Estimated by a model fitted to DFT

formula; space group; case; functional; result
h-BN; P63/mmc; K on B's site next to Ti on B's site; ML-estimated HSE06; binding energy E_b (positive if bound) for K_B•• + Ti_B• ⇌ (K_B–Ti_B)••• -0.04 eV
hexagonal gallium nitride; -; gallium-site lanthanum neighboring a gallium vacancy defect; ML-estimated HSE06; binding energy E_b (positive if bound) for La_Ga× + v_Ga′′ ⇌ (La_Ga–v_Ga)′′ 0.97 eV